At the ML-r2SCAN with HSE06 band edges level, Br on the S site in RuS2 (space group Pa-3, No. 205) (remark: further charges may be stable) shows a donor level (+1/0) above Ev of 1.60 eV.